{"compound": "Ca₅Si₃ deposited on 6H-SiC(0001̄)", "method": "ML-r2SCAN meta-GGA", "interface energy [J/m²]": 1.58}
{"compound": "Ga deposited on GaSb(100)", "method": "ML-r2SCAN meta-GGA", "interface energy [J/m²]": 0.60}
{"compound": "PdCu₃ deposited on GaAs(100)", "method": "ML-r2SCAN meta-GGA", "interface energy [J/m²]": 0.78}
{"compound": "YNi₃ deposited on GaAs(100)", "method": "ML-r2SCAN meta-GGA", "interface energy [J/m²]": -0.39}
{"compound": "PtPb₄ deposited on ZnTe(110)", "method": "ML-r2SCAN meta-GGA", "interface energy [J/m²]": 0.47}
{"compound": "Zr₅Ge₃ deposited on Si(100), with F segregated at the interface", "method": "ML-r2SCAN meta-GGA", "interface energy [J/m²]": -0.35}
{"compound": "PdSi on GaN(0001)", "method": "ML-r2SCAN meta-GGA", "interface energy [J/m²]": 1.09}
{"compound": "Ni5Ga3 on CdTe(001)", "method": "ML-r2SCAN meta-GGA", "interface energy [J/m²]": 1.06}
{"compound": "Ca₂N deposited on 4H-SiC(0001)", "method": "ML-r2SCAN meta-GGA", "interface energy [J/m²]": 1.16}
{"compound": "CuZn deposited on AlP(001)", "method": "ML-r2SCAN meta-GGA", "interface energy [J/m²]": 1.07}
{"compound": "Hf5Si3 on Si(111), with segregated La", "method": "ML-r2SCAN meta-GGA", "interface energy [J/m²]": 0.64}
{"compound": "ZrPd₃ deposited on β-Ga₂O₃(2̄01)", "method": "ML-r2SCAN meta-GGA", "interface energy [J/m²]": 0.08}